A neutral Rh vacancy in RhTi2 (Fd-3m) (Rh-rich chemical potentials) was studied in ML-r2SCAN, where its E_form equals 3.53 eV.

Within ML-HSE06, Ga2Ba4KAsO6 (Pbam) is found to have an optical permittivity ε_opt of 4.24.